Estimates, from a fitted model

compound | ML-estimated Debye temperature [K]
tetragonal CeCu2Ag (P4/nmm, #129): 208
Sm$_{2}$MgNi$_{2}$: 236
Na$_{1.5}$Al$_{0.98}$Si$_{0.5}$Ga$_{0.014}$: 350
Pd$_{0.85}$B$_{0.15}$: 274
Sm(Sb$_{3}$Ru)$_{4}$: 262
Sr$_{3}$LaCo$_{2}$B$_{3}$O$_{12}$: 460
CeRhSb$_{0.97}$Te$_{0.03}$: 239
GeTi$_{3}$: 375
YMo$_{2}$SiC: 421
ZrSiRh: 399
AgRe$_{0.96}$Te$_{0.04}$O$_{4}$: 173
LaNi$_{2}$P$_{1.6}$Ge$_{0.4}$: 404
NbV2: 319
Sr$_{5}$Ho$_{4}$Si$_{5}$: 271
BaNiSn: 194
MnIr$_{3}$B$_{4}$: 377